A fitted model's guesses for materials that may not exist.

With an ML model of a dielectric-dependent hybrid + spin-orbit coupling, we obtain for a KNbO3/PbTiO3 heterostructure (substrate: BaSn0.25Ti0.75O3(001)) (remark: this method failed a lab check) an electron barrier from the first layer into the second of 0.47 eV. With an ML model of a dielectric-dependent hybrid + spin-orbit coupling, we obtain for β-Al1.25In0.25Ga0.5O3/β-Al1.5Ga0.5O3 on β-Al0.5Ga1.5O3(010) (remark: this method failed a lab check) an electron barrier from the first layer into the second of 0.79 eV. Calculations on a LaAl0.75Y0.25O3/KNbO3 heterostructure (substrate: K0.5Ag0.5NbO3(001)) with an ML model of a dielectric-dependent hybrid + spin-orbit coupling (remark: this method failed a lab check) yield an electron barrier from the first layer into the second of -3.29 eV. With an ML model of a dielectric-dependent hybrid + spin-orbit coupling, we obtain for a CaSnO3/CaHfO3 heterostructure (substrate: LaScO3(001)) (remark: this method failed a lab check) an electron barrier from the first layer into the second of 2.37 eV. With an ML model of a dielectric-dependent hybrid + spin-orbit coupling, we obtain for a KTaO3/La0.5Bi0.5Al0.5Ga0.5O3 heterostructure (substrate: BiInO3(001)) (remark: this method failed a lab check) an electron barrier from the first layer into the second of 0.52 eV. Calculations on Ba0.5Pb0.5TiO3/NaTa0.5Sb0.5O3 on K0.5Ag0.5Ta0.75Sb0.25O3(001) with an ML model of a dielectric-dependent hybrid + spin-orbit coupling (remark: this method failed a lab check) yield an electron barrier from the first layer into the second of 0.90 eV. With an ML model of a dielectric-dependent hybrid + spin-orbit coupling, we obtain for a Ba0.5Ca0.5Zr0.5Hf0.5O3/CaSnO3 heterostructure (substrate: GdScO3(001)) (remark: this method failed a lab check) an electron barrier from the first layer into the second of -1.21 eV. With an ML model of a dielectric-dependent hybrid + spin-orbit coupling, we obtain for a β-Al0.25Ga1.75O3/β-Ga2O3 heterostructure (substrate: β-Al1.25In0.25Ga0.5O3(001)) (remark: this method failed a lab check) an electron barrier from the first layer into the second of -0.20 eV. With an ML model of a dielectric-dependent hybrid + spin-orbit coupling, we obtain for a LaInO3/LaYO3 heterostructure (substrate: NaTaO3(001)) (remark: this method failed a lab check) an electron barrier from the first layer into the second of 1.67 eV. Calculations on a KTa0.25Nb0.75O3/LaGa0.75In0.25O3 heterostructure (substrate: CaTiO3(001)) with an ML model of a dielectric-dependent hybrid + spin-orbit coupling (remark: this method failed a lab check) yield an electron barrier from the first layer into the second of 2.63 eV. With an ML model of a dielectric-dependent hybrid + spin-orbit coupling, we obtain for a KTaO3/KTa0.5Sb0.5O3 heterostructure (substrate: SrZr0.75Ge0.25O3(001)) (remark: this method failed a lab check) an electron barrier from the first layer into the second of 0.72 eV. With an ML model of a dielectric-dependent hybrid + spin-orbit coupling, we obtain for a La0.5Y0.5ScO3/K0.5Ag0.5Nb0.75Sb0.25O3 heterostructure (substrate: K0.5Ag0.5Nb0.75Sb0.25O3(001)) (remark: this method failed a lab check) an electron barrier from the first layer into the second of -3.22 eV. With an ML model of a dielectric-dependent hybrid + spin-orbit coupling, we obtain for a BaTiO3/La0.5Y0.5Al0.75Ga0.25O3 heterostructure (substrate: NdScO3(001)) (remark: this method failed a lab check) an electron barrier from the first layer into the second of 3.01 eV. With an ML model of a dielectric-dependent hybrid + spin-orbit coupling, we obtain for KTaO3/K0.5Na0.5Ta0.25Nb0.75O3 on SrSnO3(001) (remark: this method failed a lab check) an electron barrier from the first layer into the second of -0.47 eV. With an ML model of a dielectric-dependent hybrid + spin-orbit coupling, we obtain for a β-Al1.25In0.5Ga0.25O3/β-In0.25Ga1.75O3 heterostructure (substrate: β-AlIn0.25Ga0.75O3(−201)) (remark: this method failed a lab check) an electron barrier from the first layer into the second of -0.65 eV. With an ML model of a dielectric-dependent hybrid + spin-orbit coupling, we obtain for an Y0.5Bi0.5ScO3/K0.5Ag0.5NbO3 heterostructure (substrate: Ba0.5Ca0.5SnO3(001)) (remark: this method failed a lab check) an electron barrier from the first layer into the second of -1.95 eV. With an ML model of a dielectric-dependent hybrid + spin-orbit coupling, we obtain for a LaScO3/NaSbO3 heterostructure (substrate: LaGaO3(001)) (remark: this method failed a lab check) an electron barrier from the first layer into the second of -3.64 eV. With an ML model of a dielectric-dependent hybrid + spin-orbit coupling, we obtain for a LaScO3/Ba0.5Sr0.5HfO3 heterostructure (substrate: SrHf0.75Ti0.25O3(001)) (remark: this method failed a lab check) an electron barrier from the first layer into the second of -0.68 eV. With an ML model of a dielectric-dependent hybrid + spin-orbit coupling, we obtain for a LaLuO3/Ba0.5Sr0.5Hf0.25Ti0.75O3 heterostructure (substrate: LaGa0.25In0.75O3(001)) (remark: this method failed a lab check) an electron barrier from the first layer into the second of -3.41 eV. With an ML model of a dielectric-dependent hybrid + spin-orbit coupling, we obtain for a PbZr0.25Ge0.75O3/Ba0.5Sr0.5TiO3 heterostructure (substrate: Sr0.5Pb0.5Zr0.25Ti0.75O3(001)) (remark: this method failed a lab check) an electron barrier from the first layer into the second of -0.35 eV. With an ML model of a dielectric-dependent hybrid + spin-orbit coupling, we obtain for a LaScO3/KTaO3 heterostructure (substrate: Ba0.5Sr0.5Zr0.25Sn0.75O3(001)) (remark: this method failed a lab check) an electron barrier from the first layer into the second of -2.46 eV. Calculations on K0.5Na0.5NbO3/LaSc0.75In0.25O3 on SrHf0.75Ti0.25O3(001) with an ML model of a dielectric-dependent hybrid + spin-orbit coupling (remark: this method failed a lab check) yield an electron barrier from the first layer into the second of 3.37 eV. With an ML model of a dielectric-dependent hybrid + spin-orbit coupling, we obtain for a Ca0.5Pb0.5HfO3/Ba0.5Pb0.5HfO3 heterostructure (substrate: LaInO3(001)) (remark: this method failed a lab check) an electron barrier from the first layer into the second of -0.61 eV. With an ML model of a dielectric-dependent hybrid + spin-orbit coupling, we obtain for a Ca0.5Pb0.5ZrO3/Y0.5Bi0.5ScO3 heterostructure (substrate: BaTiO3(001)) (remark: this method failed a lab check) an electron barrier from the first layer into the second of -0.28 eV. With an ML model of a dielectric-dependent hybrid + spin-orbit coupling, we obtain for β-Al0.75Ga1.25O3/β-Y0.25Lu1.75O3 on β-Ga2O3(−201) (remark: this method failed a lab check) an electron barrier from the first layer into the second of 1.28 eV. Calculations on β-Al0.75Ga1.25O3/β-Al1.5Ga0.5O3 on β-Al0.25Ga1.75O3(010) with an ML model of a dielectric-dependent hybrid + spin-orbit coupling (remark: this method failed a lab check) yield an electron barrier from the first layer into the second of 0.71 eV. With an ML model of a dielectric-dependent hybrid + spin-orbit coupling, we obtain for a Ba0.5Sr0.5HfO3/PbHf0.75Ti0.25O3 heterostructure (substrate: BaHf0.75Ge0.25O3(001)) (remark: this method failed a lab check) an electron barrier from the first layer into the second of -1.46 eV. Calculations on a BaZr0.25Ge0.75O3/KNbO3 heterostructure (substrate: KNbO3(001)) with an ML model of a dielectric-dependent hybrid + spin-orbit coupling (remark: this method failed a lab check) yield an electron barrier from the first layer into the second of -0.91 eV. Calculations on a KTa0.25Sb0.75O3/KTa0.25Nb0.75O3 heterostructure (substrate: Ba0.5Ca0.5TiO3(001)) with an ML model of a dielectric-dependent hybrid + spin-orbit coupling (remark: this method failed a lab check) yield an electron barrier from the first layer into the second of 0.13 eV. Calculations on a β-Al1.5Ga0.5O3/β-Al0.5In0.25Ga1.25O3 heterostructure (substrate: β-AlGaO3(010)) with an ML model of a dielectric-dependent hybrid + spin-orbit coupling (remark: this method failed a lab check) yield an electron barrier from the first layer into the second of -1.37 eV. Calculations on a β-Al0.75In0.5Ga0.75O3/β-Al1.5Ga0.5O3 heterostructure (substrate: β-Ga2O3(010)) with an ML model of a dielectric-dependent hybrid + spin-orbit coupling (remark: this method failed a lab check) yield an electron barrier from the first layer into the second of 1.52 eV. Calculations on Y0.5Bi0.5ScO3/BaSn0.25Ti0.75O3 on BaSn0.25Ti0.75O3(001) with an ML model of a dielectric-dependent hybrid + spin-orbit coupling (remark: this method failed a lab check) yield an electron barrier from the first layer into the second of -1.60 eV.